Rough figures, taken from calculations and perturbed at random

{"formula": "monoclinic HfO2", "sg": "P2_1/c", "case": "Zr-vacancy pair (ZrHf–VO)", "xc": "approximate DFT-HSE06", "binding energy of the complex (positive = bound) for (Zr_Hf–V_O) (q = -2) formed from Zr_Hf (q = -1) + V_O (q = -1) [eV]": 0.1}